This document contains no calculations or measurements, only machine-learned estimates of what each named method would give. Some random noise has been added.

For niobium(110) deposited over 11.5 atoms of Mg per square nanometre on ditantalum boride (101) (CuAl2 structure) (remark: this method has passed no lab check, and failed one on pairs that react), ML-estimated r²SCAN+rVV10 gives the relaxed separation work (lower of the values for leaving the impurity on the film or on the substrate) as about 2.5 J m⁻².
The ML-estimated r²SCAN functional places the segregation energy per atom (most stable interface position minus a position inside the semiconductor) for the B interstitial at an interface site in the a-Y<sub>0.8</sub>Al<sub>0.2</sub>O<sub>1.5</sub>/silicon(100) stack (remark: an idealized interface; a learned potential made the glass) at -2.66 eV.
Method: ML-estimated r²SCAN+rVV10; property: relaxed work of separation (impurity left on the energetically preferred surface); structure: the iridium(111)/molybdenum diboride (01-12) (rhombohedral molybdenum diboride structure) boundary decorated with 4.6e14 N atoms per square centimetre (remark: this method has passed no lab check, and failed one on pairs that react); value: 3.0 J m⁻².
With exchange and correlation described by ML-estimated HSE, the E_b (positive = bound) for neutral pair from neutral constituents for a complex of In replacing Ce and Li at an interstitial site in fluorite ceria is 1.1 eV.
We report the ML-estimated r²SCAN+rVV10 relaxed interfacial work of separation for the gold(111)/titanium disilicide (001) (C49 structure) junction incorporating a sheet density of 6.7e14 P atoms per cm² (remark: this method has passed no lab check, and failed one on pairs that react) as 1.2 J m⁻².
Result for the Te_Ge substitutional defect where nickel monosilicide (MnP type) meets germanium(111) (remark: an idealized interface), ML-estimated r²SCAN level, bulk-to-interface transfer energy (dopant energy at the best interface site minus that in the semiconductor): -2.30 eV.
This section concerns a film of ruthenium(0001) on magnesium gallate (001) (spinel structure) with a sheet density of 1.2e15 F atoms per cm² at the interface (remark: this method failed a lab check: a work of adhesion's change between two substrates), whose relaxed work of separation in ML-estimated r²SCAN+rVV10 is 0.6 J m⁻².
The ML-estimated r²SCAN data give the segregation energy (energy change on moving the dopant from inside the semiconductor to its most stable interface site) for the zirconium disilicide/germanium(110) heterointerface hosting Al on a host lattice site (remark: an idealized interface) as -0.4 eV.
Within the ML-estimated HSE approximation, the binding energy (separated minus paired, all defects neutral) for the nearest-neighbour pair of a single Ti adatom and the La-on-W substitution in ML tungsten disulfide takes the value about 2.7 eV.
When a single Al interstitial at the interface that SiGe(110) forms with niobium disilicide (remark: an idealized interface) is treated with ML-estimated r²SCAN, the dopant segregation energy is -3.0 eV.
ML-estimated r²SCAN puts the segregation energy (dopant energy at the best interface site minus that inside the semiconductor) for one Na atom in an interstitial position at the Cu<sub>3</sub>Se<sub>2</sub>/silicon(100) interface (remark: an idealized interface) at -3.0 eV.
[ML-estimated r²SCAN] The segregation energy (final minus initial energy as the dopant leaves the semiconductor interior for the best interface site) for an extra Ag atom between lattice sites at the interface of a-Y<sub>2</sub>O<sub>3</sub> on silicon(100) (remark: an idealized interface; a learned potential made the glass) is about -1.08 eV.
The ML-estimated HSE data give the binding energy E<sub>b</sub> (> 0 is attractive) for neutral pair from neutral constituents for a complex of an interstitial Li atom and a substitutional F impurity at the O site in zinc monoxide as 0.6 eV.
For the bulk-to-interface segregation energy of N substituting for Si at the interface that silicon(100) forms with Ta<sub>2</sub>Ni (relaxed from COD 1524530) (remark: an idealized interface), ML-estimated r²SCAN yields about -2.7 eV.
Here the Eb (energy cost of separating the pair) for neutral defects for Mg on Cd's site next to interstitial Mo in zinc-blende CdTe (F-43m) is given by ML-estimated HSE as 0.19 eV.
[ML-estimated r²SCAN] The impurity-modified work of separation for the silver(111)/molybdenum disilicide (001) (molybdenum disilicide structure) boundary decorated with S at a dose of 7.6e14 cm^-2 (remark: not checked against measurements) is 0.5 J m⁻².
